Surrogate-model predictions

Compound; Functional; Remark; Result
P-43m Cu3TaTe4(100) on P4/nmm SrHCl(001); ML-estimated r2SCAN+rVV10; -; interface separation energy 0.5 J m⁻²
I4/mmm Gd2BiO2(101) on Fm-3m Ca(111); ML-estimated r2SCAN+rVV10; -; interface separation energy 1.8 J m⁻²
Pm-3m TiIr3(100) on P63/mcm Hf5Si3(10-10); ML-estimated r2SCAN+rVV10; -; interface separation energy 6 J m⁻²
tetragonal MoSi2 (101) covered by TaN (10-11) [P-62m]; ML-estimated r2SCAN+rVV10; -; interface separation energy 3.2 J m⁻²
Ni2Si (210)–Ru (0001) interface; ML-estimated r2SCAN+rVV10; this method has passed no lab check, and failed one on pairs that react; work of interfacial separation per unit area 4.5 J m⁻²
fcc Cu (100) covered by orthorhombic PtSi (101); ML-estimated r2SCAN+rVV10; -; interface separation energy 3 J m⁻²
P63/mmc Mo2GaC(10-10) on Fm-3m ScB12(110); ML-estimated r2SCAN+rVV10; -; interface separation energy 2.6 J m⁻²
palmierite-type Ba3P2O8 (0001) covered by orthorhombic RbO (011); ML-estimated r2SCAN+rVV10; -; interface separation energy 0.3 J m⁻²
Fm-3m ScSb(100) on I4/m Ti5Se4(110); ML-estimated r2SCAN+rVV10; -; interface separation energy 0.7 J m⁻²
NaCl-type LaBi (100) covered by hexagonal MnBi (10-10); ML-estimated r2SCAN+rVV10; -; interface separation energy 0.8 J m⁻²
F-43m TbNiSb(110) on R-3m CaCN2(01-12); ML-estimated r2SCAN+rVV10; -; interface separation energy 0.9 J m⁻²
R-3m PtCoO2(11-20) on Pnnm CaBr2(100); ML-estimated r2SCAN+rVV10; this method failed a lab check: work of separation; interface separation energy 0.7 J m⁻²
cubic GaP (110) covered by cubic TlBr (110); ML-estimated r2SCAN+rVV10; -; interface separation energy 0.7 J m⁻²
Pm-3m NdB6(111) on Fm-3m Au(100); ML-estimated r2SCAN+rVV10; -; interface separation energy 1.9 J m⁻²
Pnma SrH2(011) on Pnnm FeSe2(010); ML-estimated r2SCAN+rVV10; -; interface separation energy 0.9 J m⁻²
Pmmn Ag3Sn(100) on Fm-3m Pb(111); ML-estimated r2SCAN+rVV10; -; interface separation energy 1.3 J m⁻²
R-3m TlBiTe2(0001) on R-3m Sr2NI(10-14); ML-estimated r2SCAN+rVV10; -; interface separation energy 0.3 J m⁻²
tetragonal Cu2HgSiTe4 (103) covered by cubic Ti2C (111); ML-estimated r2SCAN+rVV10; this method failed a lab check: work of separation; interface separation energy 3.2 J m⁻²
trigonal CaMg2Bi2 (0001) covered by orthorhombic PtGe2 (110); ML-estimated r2SCAN+rVV10; this method failed a lab check: work of separation; interface separation energy 1 J m⁻²
hexagonal BeO (0001)A covered by orthorhombic Al4CO4 (110); ML-estimated r2SCAN+rVV10; -; interface separation energy 1.7 J m⁻²
bcc Na (100) covered by fcc Pd (100); ML-estimated r2SCAN+rVV10; -; interface separation energy 1.9 J m⁻²
TiSi2 (010) [Fddd] covered by cubic ScPd3 (111); ML-estimated r2SCAN+rVV10; -; interface separation energy 3.3 J m⁻²
L12 Ni3Si (100) covered by orthorhombic BaAg2 (011); ML-estimated r2SCAN+rVV10; -; interface separation energy 2.4 J m⁻²
C-type Dy2O3 (110) covered by orthorhombic BaAg2 (112); ML-estimated r2SCAN+rVV10; this method failed a lab check: work of separation; interface separation energy 1.2 J m⁻²